Estimated by a model fitted to DFT

ZnTe in F-43m, -1 state of Re_Zn + V_Zn complex, zinc-blende / estimated r2SCAN / hopping barrier for long-range diffusion: 1.69 eV
C in Fd-3m, La migration by the interstitial mechanism, diamond-cubic, charge +1 / estimated r2SCAN / migration energy: 3 eV
zinc-blende GaAs, C_As with a neighbouring V_As in charge state -2 / estimated r2SCAN / rate-limiting migration barrier: 2.51 eV
monoclinic ZrO2 in P21/c, Hf on Zr's site next to interstitial vanadium (V, which isn't a vacancy) / estimated HSE06 hybrid DFT / E_bind (Hf_Zr⁰ + vanadium_i⁻ → (Hf_Zr-vanadium_i)⁻, energy cost of separating the pair): 0.1 eV
monoclinic HfO2 in P21/c, interstitial Cr next to interstitial Fe / ML-HSE06 (remark: shallow levels aren't counted) / +6/+5 level below the conduction band minimum: 4.38 eV
β-Ga2O3, Sn_Ga-F_i complex / ML-estimated HSE06 (remark: shallow levels aren't counted) / ε(+1/0) referenced to the valence band edge: 0.78 eV
3C-SiC, one N atom in place of a host C atom and the S_Si substitutional defect side by side / ML-predicted HSE06 / binding energy at E_F = the valence band's top: -1.69 eV
α-quartz SiO2, one Na atom in an interstitial position as a nearest neighbour of As on the O sublattice / ML-estimated HSE06 / pair binding energy at total charge -2: 0.61 eV
bixbyite In2O3, vacant In site beside substitutional I on the O sublattice / estimated HSE06 / binding energy (positive if they attract) (between neutral defects): 4.07 eV
Si-I, complex formed by an interstitial vanadium atom and an interstitial C atom / ML-predicted HSE (remark: shallow levels aren't counted) / (+1/0) defect level above the top of the valence band: 0.77 eV
Hf0.5Zr0.5O2 in hafnia's polar orthorhombic form, with Hf and Zr in alternate (001) planes, As on the O sublattice and W on the Hf sublattice on neighbouring sites / ML-estimated HSE06 / binding energy at E_F = the host's own trapped hole's level: -2.27 eV
hexagonal GaN, nearest-neighbour pair of the Ta-on-Ga substitution and a vacancy left by a missing N atom / surrogate HSE06 / energy released by the reaction Ta_Ga(+1) + v_N(+1) → Ta_Ga–v_N(+2): 0.16 eV
rhombohedral YOF, -2 state of Ti(Y) diffusing via V(Y) / estimated r2SCAN / rate-limiting migration barrier: 3.15 eV
α-Al2O3, Fe interstitial, q = +4 / ML-predicted r2SCAN / energy barrier for diffusion (excluding formation): 4.12 eV
bulk hexagonal BN, Ni_B-Y_B complex / estimated HSE06 / binding energy for Ni_B(0) + Y_B(0) → Ni_B–Y_B(0): 0.87 eV
wurtzite ZnO in P63mc, C in place of one Zn atom paired with N at an O site / ML-estimated HSE06 (remark: shallow levels aren't counted) / ε(+4/+1) referenced to the valence band edge: 0.25 eV
GaSb in F-43m, Sr atom at an interstitial site in the +2 charge state, zinc-blende / surrogate r2SCAN / rate-limiting migration barrier: 1.42 eV
2H-MoS2 in P63/mmc, Al on the Mo site next to Ti substituting for Mo / surrogate HSE06 (remark: shallow levels aren't counted) / -1/-2 charge-state transition energy above the VBM: 0.42 eV
hafnon (HfSiO4), single Ta atom replacing Si adjacent to an interstitial K atom / ML-HSE06 / stabilization energy of the pair in Ta_Si(+1) + K_i(+1) → Ta_Si–K_i(+2): -0.14 eV
Si2N2O in Cmc21, Nb on Si's site next to Te on O's site / surrogate HSE06 (remark: shallow levels aren't counted) / energy of the +2/+1 transition below the conduction band bottom: 6.04 eV